Formula & Symmetry & Method & c-axis hole mass m$_{h}$,c [m_0] \\
\hline
CaZnSiO$_{4}$ & Cmcm & ML-r²SCAN & 1.94 \\
SrGe$_{3}$Br$_{8}$ & R-3m & ML-r²SCAN+U+rVV10 & 2.84 \\
RbNiGaF$_{6}$ & Imma & ML-r²SCAN & 20.5 \\
CsAg$_{2}$Cl$_{3}$ & Immm & ML-r²SCAN+rVV10 & 2.04 \\
Sr$_{5}$As$_{2}$S$_{2}$ & P2$_{1}$/c & ML-r²SCAN & 1.52 \\
CsTl(BF4)2 & R-3m & ML-r²SCAN & 7.8 \\
RaSnO$_{3}$ & R-3 & ML-r²SCAN & 4.6 \\
Sr$_{21}$VSb$_{7}$Te$_{7}$S & Pna2$_{1}$ & ML-r²SCAN+rVV10 & 5.2 \\
La$_{2}$PbO$_{5}$ & I4/m & ML-r²SCAN & 3.2 \\
Cs$_{3}$KAg$_{2}$B$_{2}$F$_{12}$ & Immm & ML-r²SCAN+U & 9.8 \\
CuMgF$_{5}$ & Immm & ML-r²SCAN & 7.7 \\
Na$_{3}$Ba$_{2}$SrSb$_{2}$P & Amm2 & ML-r²SCAN+rVV10 & 0.73 \\
Pt$_{3}$SnO$_{8}$ & I-42m & ML-r²SCAN & 4.8 \\
SrZrN$_{2}$ & R-3m & ML-r²SCAN & 0.89 \\
Cs$_{3}$Cr$_{4}$O$_{8}$(TeO$_{3}$)$_{2}$Cl & Pnnm & ML-r²SCAN+U & 19.8 \\
LiYbO$_{2}$ & I4$_{1}$/amd & ML-r²SCAN & 3.9 \\
BaCa$_{2}$CrN$_{4}$ & Pmn2$_{1}$ & ML-r²SCAN & 3.5 \\
FeY$_{2}$O$_{4}$ & Ibam & ML-r²SCAN+U & 3.6 \\
Ba$_{3}$Mg$_{2}$Bi$_{10}$Se$_{12}$S$_{8}$ & P-1 & ML-r²SCAN+rVV10 & 0.82 \\
CsLiPtBr$_{6}$ & P312 & ML-r²SCAN+rVV10 & 9.1 \\
BaSe$_{2}$O$_{5}$ & Pbcn & ML-r²SCAN+U & 2.17 \\
Zn3Zr2O7 & Cmc21 & ML-r²SCAN & 3.9 \\
MnCd12Te3Rh2S13 & Pnma & ML-r²SCAN+rVV10 & 5.6 \\
Fr2Zn3Ag4H3F9 & R-3m & ML-r²SCAN & 10.1 \\
RaAg$_{2}$SnS$_{4}$ & I222 & ML-r²SCAN+rVV10 & 0.72 \\
LaMnInMoO7 & P-1 & ML-r²SCAN+U & 6.4 \\
CsNa2BSb2 & I4/mmm & ML-r²SCAN & 0.73 \\
SrHgOTe & Pca2$_{1}$ & ML-r²SCAN & 1.16 \\
Fr$_{2}$KBr$_{3}$ & P-3m1 & ML-r²SCAN+rVV10 & 3.9 \\
K$_{3}$Sc(AsO$_{4}$)$_{2}$ & P-3 & ML-r²SCAN & 7.2 \\
Na$_{2}$CoCuH$_{6}$ & P-3m1 & ML-r²SCAN & 0.94 \\
Ga$_{6}$Te$_{5}$Se & P-62m & ML-r²SCAN+rVV10 & 0.264 \\